Estimates, from a fitted model

Columns: ML-estimated hardness [gigapascals]; ML-estimated Debye θ [K]; ML-estimated compression modulus [gigapascals]; ML-estimated enthalpy of formation [eV/atom]
Ca1 Cd1: 0.8, 240, 35.2, -0.35
CaTe2H2O8: 4.1, 390, 69, -1.5
Al1 Au1 Fe1 Ni1: 3.0, 260, 158, -0.29
LuTiGe₀.₉₆Sn₀.₀₄: 5.5, 300, 96, -0.76
Ag2CS3: 0.8, 180, 31.5, -0.03
B4 Fe1 Tm1: 20, 700, 213, -0.64
Gd1 Pt4: 3.7, 240, 193, -0.71
BaPrAgS3 (Pnma): 2.2, 250, 53, -1.9
Au2 Ge1: 2.4, 160, 121, 0.00
Gd2 O13 Te5: 3.8, 290, 61, -1.9
Rh4 Si4 Sr3: 6.2, 290, 103, -0.8
Sc₀.₈₉Yb₀.₁₁BO₃: 8, 640, 166, -3.4
Cr1 P4 Sm1: 8, 470, 106, -0.79
K2In2FeSe5: 1.5, 170, 22.2, -0.9
ClSi: 1.6, 230, 13.8, -0.8
C1 Hf2: 9, 320, 162, -0.8
Cr1 Hf1 N5 Nb1 Ti1 Zr1: 17, 600, 258, -1.5
Mn2 P1 Si2: 10, 620, 147, -0.41
Co1 Ni3 O6: 10, 460, 160, -1.1
B2 Cr1 Ti2: 21, 810, 219, -0.75
NaTlS: 0.46, 160, 19.9, -0.76
Pt1.299Ir0.012Fe1.7Ni0.962Cu0.027: 2.5, 320, 200, -0.18
Ag1 Gd1 S3 Sr1: 2.1, 260, 59, -1.8
B1 Ce1 Ru3: 7.5, 290, 199, -0.43
Ge1 Zr3: 8, 280, 112, -0.62
Ge1 Nb2 O7: 8, 450, 120, -2.6
Au1 Sb1 W1: 4.4, 210, 133, 0.13
Ti3Sn0.95Si0.05C2: 3.5, 630, 176, -0.9
TiB4: 36, 1200, 239, -0.59
B1 Y1: 6.2, 430, 91, -0.55
Ba1 P6: 3.5, 250, 26.1, -0.48
Cu1 Mo3 O15 V2: 4.5, 360, 58, -2.0